Read every value below as a machine-learned estimate of what the stated method would give, not as a calculation or measurement. Some random noise has been added.

The estimated HSE number for the pair binding energy (isolated defects minus complex) for neutral defects of La on Si's site next to interstitial Cu in diamond cubic Si (Fd-3m) is 2.22 eV.
Checked the estimated HSE interstitial trapping energy (energy before capture minus energy after, neutral charge states throughout) for Si containing the N_i defect attached to the vacancy-centred Sn4V cluster and got about 2.5 eV.
For a system consisting of the defect in Si made by adding an extra tungsten atom between lattice sites to a complex of one vacancy and one Se on adjoining lattice sites, the estimated HSE sequential binding energy (energy with which the preformed neutral cluster holds one further neutral interstitial) is about 3.1 eV.
For interstitial H next to interstitial Ta in diamond-cubic Ge (Fd-3m), the binding energy (neutral defects, positive = bound) expected from estimated HSE is 1.9 eV.
The estimated HSE binding energy Eb for neutral defects (> 0 is attractive) for a Cr-on-Si substitution next to a Br-on-Ge substitution in zinc blende Si0.5Ge0.5 (modeled as an ordered alloy) is 2.13 eV.
For interstitial Pd next to interstitial Sc in zinc-blende SiGe (F-43m, an ordered alloy), estimated HSE gives the binding energy (positive if they attract) (between neutral defects) as 1.73 eV.
The binding energy (positive if they attract) (between neutral defects) for an interstitial Na atom next to substitutional Pd in germanium, according to estimated HSE, is 1.59 eV.
Here the binding energy (positive if they attract) (between neutral defects) for a complex of the sodium interstitial and substitutional tantalum (Na_{i}–Ta_{Ge}) in Ge is given by estimated HSE as 1.2 eV.
The estimated HSE number for the Eb for neutral defects (positive = bound) of Au on Si's site next to P on Si's site in zinc-blende SiGe (F-43m, an ordered alloy) is 1.25 eV.
The estimated HSE prediction for the incremental binding energy (separate cluster and interstitial minus the combined complex, all neutral) of interstitial tungsten bound to a monovacancy with three Mg substituted in its first shell in Si is 1.7 eV.
For a defect pair of Sc at a substitutional site and a Sc interstitial in diamond cubic Si, the binding energy (positive if they attract) (between neutral defects) at the estimated HSE level of theory is 2.5 eV.
The estimated HSE result for the total vacancy-dopant binding energy of the dopant-decorated vacancy As2BeV in diamond-cubic Ge (Fd-3m) (remark: all defects neutral) is 3.8 eV.
